Surrogate-model predictions

At the ML-estimated r²SCAN+rVV10 level, LiF(100) (Fm-3m)/Cu3NbSe4(100) (P-43m) shows a work of separation of 0.44 J/m².
At the ML-estimated r²SCAN+rVV10 level, Mo3Ga(111) (Pm-3n)/LaSn3(111) (Pm-3m) shows a work of separation of 3.01 J/m².
At the ML-estimated r²SCAN+rVV10 level, HfSiS(001) (P4/nmm)/TeO2(100) (P41212) (remark: this method failed a lab check: work of separation) shows a work of separation of 0.24 J/m².
At the ML-estimated r²SCAN+rVV10 level, Ti2AlN(0001) (P63/mmc)/Ba3As2O8(0001) (R-3m) (remark: this method failed a lab check: work of separation) shows a work of separation of 0.55 J/m².
At the ML-estimated r²SCAN+rVV10 level, ScPd3(111) (Pm-3m)/HfS2(0001) (P-3m1) (remark: this method failed a lab check: work of separation) shows a work of separation of 1.21 J/m².
According to ML-estimated r²SCAN+rVV10, InS(100) (Pnnm)/BaTiO3(100) (P4mm) has a work of separation of 0.71 J/m².
According to ML-estimated r²SCAN+rVV10, ScNi2(111) (Fd-3m)/K(111) (Im-3m) has a work of separation of 1.11 J/m².
According to ML-estimated r²SCAN+rVV10, AgGaSe2(103) (I-42d)/CsBr(110) (Pm-3m) has a work of separation of 0.27 J/m².
According to ML-estimated r²SCAN+rVV10, YAg(110) (Pm-3m)/PrMg2(110) (Fd-3m) has a work of separation of 1.98 J/m².
According to ML-estimated r²SCAN+rVV10, Ga(100) (Cmce)/Nb3Te(111) (Pm-3n) has a work of separation of 3.33 J/m².
According to ML-estimated r²SCAN+rVV10, HfH2(101) (I4/mmm)/Au(111) (Fm-3m) has a work of separation of 2.26 J/m².
According to ML-estimated r²SCAN+rVV10, AuSn4(010) (Ccce)/RuAl(100) (Pm-3m) has a work of separation of 4.12 J/m².
At the ML-estimated r²SCAN+rVV10 level, PtS(101) (P42/mmc)/Pr2O2S(0001) (P-3m1) shows a work of separation of 0.93 J/m².
According to ML-estimated r²SCAN+rVV10, Cmcm YGe(010) on I41/amd Sn(101) has a work of separation of 1.68 J/m².
At the ML-estimated r²SCAN+rVV10 level, Fm-3m Pd(100) on P42/mnm IrO2(100) shows a work of separation of 2.42 J/m².
At the ML-estimated r²SCAN+rVV10 level, Pm-3m SrTiO3(110) on Immm Sr2PdO3(001) shows a work of separation of 0.76 J/m².
At the ML-estimated r²SCAN+rVV10 level, Immm Na2PtO2(011) on I-42d AgAlTe2(101) shows a work of separation of 0.35 J/m².
At the ML-estimated r²SCAN+rVV10 level, Pm-3m KZnF3(100) on R-3m RbTmS2(0001) shows a work of separation of 0.39 J/m².
According to ML-estimated r²SCAN+rVV10, K2O(110) (Fm-3m)/AgCd2GaS4(100) (Pmn21) has a work of separation of 1.08 J/m².
At the ML-estimated r²SCAN+rVV10 level, LaCu2(10-11) (P6/mmm)/BeTe(111)B (F-43m) (remark: this method failed a lab check: work of separation) shows a work of separation of 1.45 J/m².
According to ML-estimated r²SCAN+rVV10, Pt3Ge2(100) (Pnma)/CuTe(001) (Pmmn) has a work of separation of 1.22 J/m².
At the ML-estimated r²SCAN+rVV10 level, P21/m Bi2In4S9(001) on F-43m BeTe(110) shows a work of separation of 0.92 J/m².
According to ML-estimated r²SCAN+rVV10, ZrB2(10-11) (P6/mmm)/ZnWO4(010) (P2/c) (remark: this method failed a lab check: work of separation) has a work of separation of 1.44 J/m².
According to ML-estimated r²SCAN+rVV10, the Ba(110)/anatase-type TiO2(001) interface (remark: this method failed a lab check: a work of adhesion's change between two substrates) has a work of separation of 1.9 J/m².
At the ML-estimated r²SCAN+rVV10 level, Nb5B6(010) (Cmmm)/Ti(10-10) (P63/mmc) shows a work of separation of 4.65 J/m².
According to ML-estimated r²SCAN+rVV10, YGe(001) (Cmcm)/GeS(100) (Pnma) (remark: this method failed a lab check: work of separation) has a work of separation of 0.94 J/m².
At the ML-estimated r²SCAN+rVV10 level, Pnma TiSi(210) on P2/c InNbO4(010) (remark: this method failed a lab check: work of separation) shows a work of separation of 1.74 J/m².
According to ML-estimated r²SCAN+rVV10, NiMnSb(100) (F-43m)/Ge(110) (Fd-3m) (remark: this method failed a lab check: work of separation) has a work of separation of 2.52 J/m².
At the ML-estimated r²SCAN+rVV10 level, TiAl(101) (P4/mmm)/Sr4As2O(001) (I4/mmm) (remark: this method failed a lab check: work of separation) shows a work of separation of 1.28 J/m².
At the ML-estimated r²SCAN+rVV10 level, R-3m Pt2Te3(0001) on Fd-3m Fe3O4(111) shows a work of separation of 0.75 J/m².
At the ML-estimated r²SCAN+rVV10 level, Pm-3m YAg(110) on Pbcn V2C(110) shows a work of separation of 3.31 J/m².
At the ML-estimated r²SCAN+rVV10 level, PdGa(110) (P213)/TiAl(101) (P4/mmm) shows a work of separation of 3.3 J/m².